Estimated by a model fitted to DFT

crystal  functional  remark  result
MoSe2(0001) (P6_3/mmc) on top of RbLaO2(10-14) (R-3m)  ML-predicted r2SCAN+rVV10  -  ideal work of separation (W_sep) 0.4 J/m2
CuAl(11-2) (C2/m) on top of Ti2C(110) (Fd-3m)  ML-predicted r2SCAN+rVV10  -  ideal work of separation (W_sep) 4 J/m2
Rh(100) (Fm-3m) on top of Sb2AsS2(20-1) (C2/m)  ML-predicted r2SCAN+rVV10  this method failed a lab check: work of separation  ideal work of separation (W_sep) 2.5 J/m2
Ni3N(0001) (P6_322) on top of SnO2(100) (P4_2/mnm)  ML-predicted r2SCAN+rVV10  this method failed a lab check: work of separation  ideal work of separation (W_sep) 2.1 J/m2
CrO2(100) (P4_2/mnm) on top of SrMoO4(101) (I4_1/a)  ML-predicted r2SCAN+rVV10  this method failed a lab check: work of separation  ideal work of separation (W_sep) 0.8 J/m2
Zn(0001) on PtSi(210) (MnP structure)  ML-predicted r2SCAN+rVV10  this method has passed no lab check, and failed one on pairs that react  separation work 1.7 J/m2
CdBr2(0001) (P6_3mc) [4H polytype] on top of ZnSe(111)B (F-43m)  ML-predicted r2SCAN+rVV10  -  ideal work of separation (W_sep) 0.3 J/m2
Fm-3m LaMg3(111) on Pbcm TlF(001)  ML-predicted r2SCAN+rVV10  this method failed a lab check: work of separation  ideal work of separation (W_sep) 1.6 J/m2
Hf3Te2(001) (I4/mmm) on top of Si(110) (Fd-3m)  ML-predicted r2SCAN+rVV10  this method failed a lab check: work of separation  ideal work of separation (W_sep) 0.6 J/m2
Al3Sc(111) on V-ended V3Si(111) (A15 structure)  ML-predicted r2SCAN+rVV10  this method has passed no lab check, and failed one on pairs that react  separation work 3.2 J/m2
P-4m2 HgCdTe2(001) [zincblende (100)] on P63/m LaBr3(11-20)  ML-predicted r2SCAN+rVV10  -  ideal work of separation (W_sep) 0.2 J/m2
PaAs2(001) (P4/nmm) on top of Ba3SnO(111) (Pm-3m)  ML-predicted r2SCAN+rVV10  -  ideal work of separation (W_sep) 1.3 J/m2
InGaAs2(100) (P-4m2) [zincblende (110)] on top of CdSiAs2(101) (I-42d)  ML-predicted r2SCAN+rVV10  -  ideal work of separation (W_sep) 0.7 J/m2
WC(10-10) (P-6m2) on top of ThNi2(10-10) (P6/mmm)  ML-predicted r2SCAN+rVV10  -  ideal work of separation (W_sep) 4.5 J/m2
HfIr3(111) (Pm-3m) on top of LaPt2(111) (Fd-3m)  ML-predicted r2SCAN+rVV10  -  ideal work of separation (W_sep) 4.2 J/m2
LiO(11-20) (P6_3/mmc) on top of GeSe(001) (Pnma)  ML-predicted r2SCAN+rVV10  -  ideal work of separation (W_sep) 0.5 J/m2
Sb(0001) (R-3m) on top of ScGe2(021) (Cmcm)  ML-predicted r2SCAN+rVV10  -  ideal work of separation (W_sep) 0.8 J/m2
YPd3(100) (Pm-3m) on top of Ta3B2(100) (P4/mbm)  ML-predicted r2SCAN+rVV10  -  ideal work of separation (W_sep) 4.2 J/m2
Ta2C(0001) (P-3m1) on top of Ta(110) (Im-3m)  ML-predicted r2SCAN+rVV10  -  ideal work of separation (W_sep) 5.8 J/m2
Fm-3m Cu(110) on Fm-3m Li2S(111)  ML-predicted r2SCAN+rVV10  this method failed a lab check: work of separation  ideal work of separation (W_sep) 1.2 J/m2
LaCuO3(11-20) (R-3c) on top of HfMo2(100) (Fd-3m)  ML-predicted r2SCAN+rVV10  -  ideal work of separation (W_sep) 5.2 J/m2
InBi(001) (P4/nmm) on top of ZrN(100) (Fm-3m)  ML-predicted r2SCAN+rVV10  -  ideal work of separation (W_sep) 1 J/m2
Mg2Ge(111) (Fm-3m) on top of Si3N4(0001) (P6_3/m)  ML-predicted r2SCAN+rVV10  -  ideal work of separation (W_sep) 2.2 J/m2
Cd(0001) (P6_3/mmc) on top of Ba3As2O8(0001) (R-3m)  ML-predicted r2SCAN+rVV10  this method failed a lab check: work of separation  ideal work of separation (W_sep) 0.5 J/m2
Cr(100) (Im-3m) on top of Bi2Te3(0001) (R-3m)  ML-predicted r2SCAN+rVV10  this method failed a lab check: work of separation  ideal work of separation (W_sep) 1.6 J/m2
Li(111) (Im-3m) on top of Nb3B2(110) (P4/mbm)  ML-predicted r2SCAN+rVV10  -  ideal work of separation (W_sep) 2.7 J/m2
PtGe2(110) (Pnnm) on top of KMgF3(100) (Pm-3m)  ML-predicted r2SCAN+rVV10  this method failed a lab check: work of separation  ideal work of separation (W_sep) 0.3 J/m2
ZrRh3(100) (Pm-3m) on top of RuSe2(100) (Pa-3)  ML-predicted r2SCAN+rVV10  this method failed a lab check: work of separation  ideal work of separation (W_sep) 2.6 J/m2
I4/mcm Ta2Si(101) on Pm-3m ScPt3(100)  ML-predicted r2SCAN+rVV10  -  ideal work of separation (W_sep) 4.7 J/m2
I4/mcm W2B(211) on P4/mmm FePd(101)  ML-predicted r2SCAN+rVV10  -  ideal work of separation (W_sep) 4.4 J/m2
Fm-3m Ir2P(111) on Pnma LaYO3(110)  ML-predicted r2SCAN+rVV10  this method failed a lab check: work of separation  ideal work of separation (W_sep) 1.3 J/m2
ZnP2(001) (P4_32_12) on top of InSe(0001) (R3m)  ML-predicted r2SCAN+rVV10  -  ideal work of separation (W_sep) 0.3 J/m2